Machine-learning estimates, not calculations

Crystal & Functional & Work of separation [J m-2] \\
\hline
P63/mmc LaSeF(0001) on P63/mmc WSe2(0001) & ML-estimated r2SCAN+rVV10 & 0.21 \\
Ca (111) [Fm$\bar{3}$m]/Co$_2$FeAl (100) [Fm$\bar{3}$m] junction & ML-estimated r2SCAN+rVV10 & 2.63 \\